Surrogate-model predictions

At the ML-r2SCAN+rVV10 level, hexagonal Os(10-11)/tetragonal MoO$_2$(100) shows a work of separation of 2.8 J/m². At the ML-r2SCAN+rVV10 level, orthorhombic Ag₃PS₄ (100) on a cubic Rb₂PtCl₆ (110) substrate shows a work of separation of 0.3 J/m². According to ML-r2SCAN+rVV10, I4/mmm NbPd3(101) on P-62m Pd2Si(11-21) has a work of separation of 3.7 J/m². According to ML-r2SCAN+rVV10, cubic HoTe(100)/tetragonal Cu$_2$HgSiTe$_4$(110) (remark: this method failed a lab check: work of separation) has a work of separation of 0.8 J/m².